A machine-learned model estimated all of the following values to approximate the stated functional; they are not calculations or measurements. Some random noise has been added.

The ML-predicted hybrid DFT (HSE06) binding energy (positive if they attract) (between neutral defects) for Ge-site F complexed with Si-site Zr in zinc blende SiGe (alloy in an ordered configuration) is 2.9 eV.
Within ML-predicted hybrid DFT (HSE06), the pair binding energy for neutral defects (> 0 is attractive) for the Sb–Sb complex (Sb_As–Sb_B) in zinc-blende BAs comes to about 0.4 eV.
In ML-predicted hybrid DFT (HSE06), the binding energy of the complex for neutral defects (positive = bound) associated with C_La-W_Al in rhombohedral perovskite LaAlO3 is about 2.00 eV.
The work of adhesion (energy per area to part the interface into relaxed surfaces, leaving the impurity where the energy is lower) for an overlayer of TiN(001) on MgO(110) with 4.0 atoms of H per square nanometre at the buried interface (remark: this method failed a lab check: a work of adhesion's change between two substrates), according to ML-predicted r2SCAN+rVV10, is about 1.7 J m-2.
ML-predicted hybrid DFT (HSE06) puts the binding energy (positive if bound) for neutral defects for the Co_Si-Sb_Si associate in Si-I at 1.7 eV.
Note on an interface holding N at a dose of 1.3e15 cm^-2 between NiAl(110) and Ti₂N(110) (remark: this method has passed no lab check, and failed one on pairs that react): work of separation (relaxed separated slabs minus the joined interface, per unit area, with the impurity on its preferred side) with ML-predicted r2SCAN+rVV10 is 2.0 J m-2.
What does ML-predicted hybrid DFT (HSE06) give for the total binding energy (fully separated minus clustered, neutral charge states throughout) of a cluster of two P and one Sb substituted next to a vacancy in Si-I? about 5.4 eV.
For the Pd_i defect where NiGe meets Si(001) (remark: an idealized interface), the ML-predicted DFT (r2SCAN) segregation energy (best interface site versus semiconductor bulk, negative values favour pile-up) is -1.6 eV.
The impurity-modified work of separation obtained with ML-predicted DFT (r2SCAN) for Pt(111) on CaF₂(111) with an amount of C equivalent to 0.92 ML trapped beneath the film (remark: not checked against measurements) is 0.2 J m-2.
Modelling a complex of oxygen at a substitutional site and vanadium at a substitutional site in diamond-cubic germanium (Fd-3m, #227) with ML-predicted hybrid DFT (HSE06), one finds that the binding energy (neutral defects, positive means attraction) is 2.40 eV.
Property: relaxed work of separation (impurity left on the energetically preferred surface); system: Ni(111)/baddeleyite-type ZrO₂(111) with a sheet density of 9.1e14 S atoms per cm² between film and substrate (remark: this method failed a lab check: a work of adhesion's change between two substrates); ML-predicted r2SCAN+rVV10 value: 0.28 J m-2.
With the ML-predicted hybrid DFT (HSE06) functional, the association energy (energy cost of separating the pair) for neutral pair from neutral constituents for the H_F–Cr_i complex in cubic CaF2 works out to 3.92 eV.
ML-predicted DFT (r2SCAN) puts the best-site segregation energy for a single Sc interstitial at the buried interface of Cd-covered SiGe(110) (remark: an idealized interface) at about -1.9 eV.
The table lists the ML-predicted DFT (r2SCAN) impurity-modified work of separation for Pd(111) on RuO₂(110) with an amount of O equivalent to 2/3 ML trapped beneath the film (remark: not checked against measurements) as 0.9 J m-2.
In the case of F at an interstitial site trapped by the Sn4V complex in diamond-cubic Ge (Fd-3m), the attachment energy (one extra neutral interstitial joining a neutral cluster, positive if bound) from ML-predicted hybrid DFT (HSE06) is 1.2 eV.
We consider an interface holding 6.5e14 atoms/cm² of F between Ag(001) and Al-terminated Ti₂AlN(0001) (remark: this method has passed no lab check, and failed one on pairs that react), for which the ML-predicted r2SCAN+rVV10 separation energy per unit area (after relaxation, impurity kept on the side that minimizes the energy) is 1.0 J m-2.
For the W(110)/YF₃(001) boundary decorated with Cl at an areal density of 3.4 nm^-2 (remark: this method failed a lab check: a work of adhesion's change between two substrates), we find the ML-predicted r2SCAN+rVV10 work of separation after relaxation to be about 0.4 J m-2.
The ML-predicted hybrid DFT (HSE06) functional places the binding energy of the complex (neutral defects, positive if bound) for a germanium–fluorine defect pair (GeSn–FO) in α-tin(II) oxide at 0.26 eV.
